At the ML-r2SCAN+rVV10 shifted to the HSE06 gap level, monoclinic C15H21IO2 in No. 4 shows a birefringence at 589 nm of 0.13.